* Te84Zr16 glass: ML-r2SCAN+rVV10 (remark: a learned potential made the glass) Young's modulus of elasticity 21.9 GPa
* Si0.57Hf0.25Al0.18OxNy glass (N/(N+O) = 0.22): ML-r2SCAN+rVV10 (remark: a learned potential made the glass) Young's modulus of elasticity 120 GPa
* amorphous Si54Ca20La16B10 oxynitride with 50% N: ML-r2SCAN+rVV10 (remark: a learned potential made the glass) Young's modulus of elasticity 102 GPa
* amorphous Si42Hf40Al18 oxide: ML-r2SCAN+rVV10 (remark: a learned potential made the glass) Young's modulus of elasticity 99 GPa
* Y0.84Sr0.16OxNy glass (N/(N+O) = 0.08): ML-r2SCAN+rVV10 (remark: a learned potential made the glass) Young's modulus of elasticity 96 GPa
* glassy Ca64Co11Ta25: ML-r2SCAN (remark: a learned potential made the glass; the modulus is about 15% above a fully relaxed glass's) Young's modulus of elasticity 25.1 GPa
* amorphous Fe78Co11Pb11: ML-r2SCAN (remark: a learned potential made the glass; the modulus is about 15% above a fully relaxed glass's) Young's modulus of elasticity 109 GPa
* Al0.91La0.09O1.5 glass: ML-r2SCAN+rVV10 (remark: a learned potential made the glass) Young's modulus of elasticity 141 GPa